Learned estimates of DFT results (not simulated directly).

[ML-HSE06] KRb2MgCl5 (space group Immm, no. 71): bandgap calculated with spin–orbit coupling (SOC) = 5.90 eV
[ML-HSE06] Sr4Ta6O19 (space group C222_1, no. 20): bandgap calculated with spin–orbit coupling (SOC) = 4.08 eV
[ML-GW (G₀W₀@r2SCAN)] Mg2CdO3 (space group P-3m1): bandgap calculated with spin–orbit coupling (SOC) = 4.42 eV
[ML-r2SCAN] Cu14HfGa (space group Amm2): bandgap calculated with spin–orbit coupling (SOC) = 0.00 eV
[ML-r2SCANh] Zn2CdS3 (space group Fdd2, no. 43): bandgap calculated with spin–orbit coupling (SOC) = 2.82 eV
[ML-r2SCAN] ZnMoO3F2 (space group Cmcm, no. 63): bandgap calculated with spin–orbit coupling (SOC) = 3.53 eV
[ML-r2SCAN+rVV10] HfTiTe4 (space group P2/m): bandgap calculated with spin–orbit coupling (SOC) = 0.00 eV
[ML-r2SCAN+rVV10] Rb3Y2NpTe8S (space group C2/m, no. 12): bandgap calculated with spin–orbit coupling (SOC) = 0.28 eV
[ML-r2SCAN] Na3ScU2O9 (space group P-3m1, no. 164): bandgap calculated with spin–orbit coupling (SOC) = 1.76 eV
[ML-HSE06] ZnInScTe2Se2 (space group C2): bandgap calculated with spin–orbit coupling (SOC) = 1.73 eV
[ML-r2SCAN+rVV10] K3Rb4Er3Sb8S20 (space group P312) (remark: 4f levels left out): bandgap calculated with spin–orbit coupling (SOC) = 1.74 eV
[ML-r2SCAN] Fe2Pd9Bi (space group P4/mmm, no. 123): bandgap calculated with spin–orbit coupling (SOC) = 0.00 eV